Machine-learning estimates, not calculations

compound; symmetry; system; functional; remark; result
monoclinic HfO2; P21/c; As on Hf's site next to Mo on Hf's site; ML-predicted HSE06; shallow levels aren't counted; transition level ε(2+/3+) measured from the VBM 2.53 eV
beta-Si3N4; -; Si vacancy defect next to Ga incorporated on the Si sublattice; ML-HSE06; shallow levels aren't counted; transition level ε(2-/-) measured from the VBM 1.7 eV
ZB GaAs; -; W incorporated on the Ga sublattice next to Mg incorporated on the Ga sublattice; surrogate HSE06; shallow levels aren't counted; transition level ε(0/+) measured from the VBM 0.66 eV
beta-Ga2O3; C2/m; C on O's site next to interstitial Cu; ML-predicted HSE06; shallow levels aren't counted; transition level ε(3+/5+) measured from the VBM 1.87 eV
wurtzite AlN; P63mc; Nb on Al's site next to a vacancy of N; ML-HSE06; shallow levels aren't counted; transition level ε(0/+) measured from the VBM 3.34 eV
4H-SiC; #186; interstitial Mn next to B incorporated on the Si sublattice; ML-estimated HSE06; shallow levels aren't counted; transition level ε(-/0) measured from the VBM 2.95 eV
alpha-quartz SiO2; #154; Fe incorporated on the Si sublattice next to C incorporated on the Si sublattice; ML-estimated HSE06; shallow levels aren't counted; transition level ε(2-/-) measured from the VBM 7.64 eV
hexagonal La2O3; -; Ta incorporated on the La sublattice next to Hf incorporated on the La sublattice; ML-HSE06; shallow levels aren't counted; transition level ε(2-/-) measured from the VBM 5.07 eV